Estimates, from a fitted model

For each compound: ML-estimated bulk modulus B [GPa]; ML-estimated formation enthalpy [eV/atom]; ML-estimated mean atomic volume [Å³ per atom]; ML-estimated thermal conductivity [W/(m K)]; ML-estimated melting point [K]
La$_{5}$Ti$_{4.6}$Sn$_{0.4}$O$_{17.05}$ is 154 -3.57 12.4 1.6 1900
Sr(BH$_{4}$)$_{2}$ is 24.8 -0.36 10.1 3.2 720
Al0.53Fe0.47O2H is 144 -2.04 8.3 6.4 1200
Tb$_{4}$Se$_{3}$O$_{4}$ is 93 -3.06 18.2 3.2 1900
PtSi2 is 171 -0.44 15.5 30 1400
Al2Ge2PbO8 (space group C2/c) is 73 -2.42 14.1 2.2 1500
Ba$_{0.92}$Ni$_{4}$Sb$_{9.9}$Sn$_{2.1}$ is 77 -0.31 24 11 1100
TbRu4Sc12 (space group Im-3) is 78 -0.39 21 3.0 1400